Estimates, from a fitted model

For each compound: ML-estimated bulk modulus [GPa]; ML-estimated thermal conductivity λ [W/(m K)]; ML-estimated mean atomic volume [Å³/atom]; ML-estimated highest zone-centre phonon frequency [meV]
tetragonal LaAl2B2 (I4/mmm, No. 139) is 107, 35.5, 15.7, 90
Ho2Ti2CaI4O18 is 70, 1.07, 14.0, 110
trisodium orthovanadate (Na3VO4) is 47.4, 2.62, 13.6, 110
CrWPb2O6 is 126, 1.73, 12.6, 100
YP2H6NO8 is 39.1, 1.10, 10.4, 350
HYO2 is 103, 4.89, 11.1, 290
Pb3MgTa2O9 is 111, 1.46, 13.4, 100
Cd(CO)2 is 61, 2.99, 12.9, 240
HoCr4Ag6BiO12 is 133, 1.30, 12.8, 83
CaMnH9 is 35.7, 2.85, 8.3, 260
Li0.3Na0.7BH4 is 18.3, 3.36, 9.4, 290
GdLaO3 is 135, 2.12, 15.5, 72
orthorhombic Te3Y2 (Fddd, No. 70) is 36.7, 1.77, 34, 22
Tb0.98Ho0.02Cd2 is 61, 20.4, 24, 19
CuTl2Ag3 is 65, 44.7, 19.2, 20
Sr2AlPrO5 is 118, 1.94, 14.1, 93
CuSi34O4 (R-3m) is 96, 8.6, 18.3, 76
Sr2Nd3Ga4Sb3O20 is 147, 2.14, 12.7, 100
Os0.9Ru0.1N2 is 342, 43.7, 9.4, 110
Ni(AsF6)2 is 20.4, 2.46, 12.9, 95
InAlO3 is 210, 13.7, 10.7, 90
MnPPd is 113, 6.2, 14.5, 46
BaV4W16O56 is 78, 2.36, 14.0, 130
SnW3 is 259, 31.5, 16.5, 29
Ge0.44Al0.56 is 73, 4.61, 20, 43
Re0.95I0.05 is 329, 31.2, 15.3, 20
SrCo2N2 is 94, 14.2, 13.9, 83
Sb2HfCl is 55, 9.7, 25, 30
CsLi2SiF7 is 28.3, 1.05, 14.1, 100
SrAlS3 (P21/c) is 39.3, 1.30, 24, 63
Na8Cr3Ag3B4O16 is 82, 1.76, 11.5, 150
Na2GeO4 is 51, 2.91, 13.8, 110